Formula & Space group & Method & Result \\
\hline
tungsten sulfide selenide & No. 164 & ML-r2SCAN & r2SCAN-calculated ε_inf 11.3 \\
Sr6AlInAs6 & No. 62 & ML-HSE06 & estimated band gap 1.36 eV \\